MgSb [Pbca] (evaluated at temperature T = 300 K) was studied in ML-r²SCAN+rVV10, where its median free path (heat carriers) equals 74 nm. NaSmTe2 [R-3m] (evaluated at temperature T = 300 K) was studied in ML-r²SCAN+rVV10, where its median free path (heat carriers) equals 16.6 nm. MnSbTe2Br [C2/m] (at 300 K) was studied in ML-r²SCAN+rVV10, where its median free path (heat carriers) equals 12.1 nm. HfGeTe4 [Cmc2_1] (evaluated at temperature T = 300 K) was studied in ML-r²SCAN+rVV10, where its median free path (heat carriers) equals 45 nm.